Estimates, from a fitted model

# ML-estimated transverse sound velocity [m/s]
ScSiPt (F-43m, no. 216) | 2574
Ni1.07Ru1.93Si | 3258
Nd0.47Ho0.53 (R-3m) | 1679
Ag3CeV2O8 | 1998
O0.08Ga0.92Pt | 2026
K0.1Na0.9F | 3193
Ba0.92Ni4As7.71Sn4.29 | 2564
AgAlSeTe | 1770